{"formula": "Sc2S3", "sg": "Fddd", "case": "(010) surface", "xc": "an ML model of the study of adsorption in HSE06 (starting from r2SCAN's structures)", "E_ads(S) from HSE06 [eV]": 0.27}